Estimates from a network trained on simulations for materials that may not exist (not simulated directly).

When the (100) surface of BaSrSn (space group Pnma) is calculated with ML-DFT-PBEsol, the γ_surf is 0.5 J m-2.
We ran an ML model of a dielectric-dependent hybrid + SOC on KNb0.5Sb0.5O3/YScO3 on La0.5Y0.5ScO3(001) (remark: this method failed a lab check) and found that its band offset CBM(YScO₃) − CBM(KNb₀.₅Sb₀.₅O₃) is 2.4 eV.
We ran ML-r²SCAN+rVV10 with HSE06 band edges on Fm-3m Cs2GeF6(111) on Fm-3m ThO2(111) and found that its band offset VBM(Cs₂GeF₆) − VBM(ThO₂) is -3.6 eV.
When tetragonal BaTiO₃(110) with a NaBr(110) overlayer is calculated with ML-r²SCAN+rVV10 with HSE06 band edges, the band offset VBM(NaBr) − VBM(BaTiO₃) is -0.1 eV.
When InGaP₂(001) covered by Re₃B is calculated with ML-r²SCAN with HSE06 band edges (remark: this method failed a lab check), the n-type SBH is 0.8 eV.
When a substitutional F impurity at the O site in Ca1 Ge2 Mg1 O6 (space group C2/c) is calculated with ML-DFT-HSE06 (remark: further charges may be stable), the (+/0) thermodynamic transition level above the valence band edge is 4.2 eV.
When H at an interstitial site in boron disulfide (BS₂) (space group P2₁/c) is calculated with ML-r²SCAN+rVV10 with HSE06 band edges (remark: further charges may be stable), the (+/0) thermodynamic transition level above the valence band edge is 1.1 eV.
When Pt5Mg4Ru (space group P4/mmm) is calculated with ML-DFT-r2SCAN, the ħω_p is 5.5 eV.
When KBa2BeAg2P3 (space group P1) is calculated with ML-DFT-r2SCAN, the total (electronic + ionic) dielectric constant is 17.
We ran ML-RPBE on the (001) surface of GdRuSi (space group P4/nmm) and found that its E_ads(O) from RPBE is -1.5 eV.
When MgO(100) on a HfTe₃(001) substrate is calculated with ML-r²SCAN+rVV10 (remark: this method failed a lab check), the work of interfacial separation is 0.4 J m-2.
We ran ML-r²SCAN with HSE06 band edges on GaN(101̄0) covered by NiSb (remark: this method failed a lab check) and found that its n-type SBH is 1.2 eV.
When La1 Ru3 Th2 (space group Pmmn) is calculated with ML-DFT-r2SCAN, the shear modulus G is 26 GPa.
When Cd(0001)/CaWO₄(001) is calculated with ML-r²SCAN+rVV10 (remark: this method failed a lab check), the work of separation (WoS) is 0.3 J m-2.
We ran ML-DFT-r2SCAN on a single chromium impurity atom in body-centered cubic niobium and found that its impurity solution energy relative to its pure element is 0.4 eV.
We ran ML-r²SCAN+U+rVV10 on Be2 Cl7 Rb3 (space group I4/mmm) (remark: without LO-TO splitting) and found that its maximum zone-center phonon frequency (no LO-TO splitting) is 610 1/cm.
We ran ML-DFT-r2SCAN on Ni2Sn6Pd3Rh4 (space group R3m) and found that its estimated bandgap energy is 0.0 eV.
We ran ML-r²SCAN+rVV10 on Ge2 Hg3 La2 Se4 (space group I4/mmm) and found that its B0 is 49 GPa.
When the (011) surface of SiS2 (space group P21/c) is calculated with ML-r²SCAN+rVV10, the ionization energy is 6.6 eV.
We ran ML-rev-vdW-DF2 on the (001) surface of Nb3Te2 (space group I4/mmm) and found that its work function is 4.0 eV.
We ran ML-DFT-r2SCAN on Ga2 N2 Sr1 (space group C2/m) and found that its isotopically pure average lattice thermal conductivity at 300 K (r2SCAN, BTE) is 11 W/(m·K).
When In2Al4S9 (space group Cmc21) is calculated with ML-r²SCAN+rVV10, the B0 is 39 GPa.
When InGaO₃(0001) with a MoC(101̄0) overlayer is calculated with ML-r²SCAN+rVV10 with HSE06 band edges (remark: this method failed a lab check), the n-type SBH is 0.1 eV.
We ran ML-r²SCAN+rVV10 on Pt₃Ge₂(101) on a CaCrO₄(100) substrate (remark: this method failed a lab check) and found that its work of interfacial separation is 0.6 J m-2.